ML-r²SCAN+rVV10 gives K4SnSe4 [P-421c] (at 300 K) a κL (isotopically pure) of 0.59 W/(m·K).

ML-r2SCAN predicts that rhombohedral Nb₁₀Th₂Hf₂C₁₁ [R3̄m] has a shear modulus of elasticity of 143 GPa.

ML-r2SCAN gives trigonal ZnNb₆Mg₂Lu₂Tm [P3̄m1] a bulk modulus B of 92 GPa.

ML-r2SCAN gives the Y₃Au₂–InAlP₂(001) interface an areal energy density of the interface of -1.35 J/m².

ML-r2SCAN predicts that a (110) slab of tetragonal Ru₂MgS₂O₃ [I4̄2d] has a surface energy per unit area of 1.04 J/m².

ML-r2SCAN gives a (010) slab of orthorhombic Ga₂RuTa₂Sm [Cmmm] a surface energy per unit area of 1.43 J/m².

ML-r²SCAN+rVV10 predicts that orthorhombic Mo₆FeCl₁₄ [Cmce] has a conduction-band effective mass of 33 mₑ.

ML-r2SCAN predicts that non-crystalline Co₃₈Y₂₈Al₂₁Mo₁₃ (remark: a learned potential made the glass) has a ΔEf of -0.04 eV/atom.

ML-r2SCAN gives hexagonal CrZr₆Sb₂ [P6̄2m] a bulk modulus B of 106 GPa.

ML-r2SCAN predicts that Ti3Pt4Bi2Sb2 [P1] has a conduction-band effective mass of 0.95 mₑ.

ML-r²SCAN+rVV10 with HSE06 band edges predicts that substitutional gold on the silver site in tetragonal CuAg₂PSe₄ [I4̄] (Δμ at the growth limit of lowest defect ΔHf) (remark: further charges may be stable) has an E_form (EF at midgap) of 0.32 eV.

ML-r2SCAN predicts that monoclinic Ag₃V₄Ba₃ [P2₁/m] has an unscreened plasma frequency of 1.57 eV.

ML-HSE06 gives a (110) slab of tetragonal MoNiO₄ [I4₁md] (from the bulk band edges) a VBM depth below vacuum of 8.38 eV.

ML-PBEsol predicts that orthorhombic RhY₃O₆ [Cmmm] has a shear modulus of elasticity of 59 GPa.

ML-HSE06 gives a (331̄) slab of monoclinic In₃V₂Al₂ScO₁₂ [Cc] (from the bulk band edges) a VBM depth below vacuum of 5.94 eV.

ML-r2SCAN gives amorphous W37Mo34B29 (remark: a learned potential made the glass; the modulus is about 15% above a fully relaxed glass's) a Young's modulus of elasticity of 263 GPa.